Machine-learning estimates, not calculations

ZrAl₃(001) [I4/mmm]/Co(10-10) [P6₃/mmc] interface / ML-predicted r2SCAN+rVV10 / interface separation energy 3.66 J/m²
Nb₃Si(100) [P4₂/n]/Mo(100) [Im-3m] interface / ML-predicted r2SCAN+rVV10 / interface separation energy 4.84 J/m²
P63/mmc Tb(10-11) on P63/mmc Be(0001) / ML-predicted r2SCAN+rVV10 / interface separation energy 2.63 J/m²
Bi(0001)/LiTaO₃(11−20) / ML-predicted r2SCAN+rVV10 (remark: this method failed a lab check: a work of adhesion's change between two substrates) / work of interfacial separation per unit area 0.34 J/m²
Hf₅Te₄(110) [I4/m]/Al(111) [Fm-3m] interface / ML-predicted r2SCAN+rVV10 / interface separation energy 1.17 J/m²
RuAl(110) [Pm-3m]/Mo₃B₂(201) [P4/mbm] interface / ML-predicted r2SCAN+rVV10 / interface separation energy 5.17 J/m²
BaAg₅(10-10) [P6/mmm]/MgAu(110) [Pm-3m] interface / ML-predicted r2SCAN+rVV10 / interface separation energy 1.62 J/m²
RuAl(110) [Pm-3m]/ScAl₃(100) [Pm-3m] interface / ML-predicted r2SCAN+rVV10 / interface separation energy 4.01 J/m²
Y₃TaO₇(100) [C222₁]/CuI(110) [F-43m] interface / ML-predicted r2SCAN+rVV10 / interface separation energy 0.62 J/m²
CuAu(001) [P4/mmm]/PbZrO₃(001) [Pbam] interface / ML-predicted r2SCAN+rVV10 (remark: this method failed a lab check: work of separation) / interface separation energy 1.83 J/m²
Ag(110) [Fm-3m]/AlAsO₄(10-12) [P3₁21] interface / ML-predicted r2SCAN+rVV10 (remark: this method failed a lab check: work of separation) / interface separation energy 1.87 J/m²
SrGa₄(112) [I4/mmm]/Ag₂F(10-10) [P-3m1] interface / ML-predicted r2SCAN+rVV10 / interface separation energy 1.67 J/m²